Calculated results with some random noise added

{"formula": "monoclinic HfO2", "case": "W substituting for Hf", "xc": "approximate HSE06", "+2/+1 thermodynamic level (from VBM) [eV]": 2.45}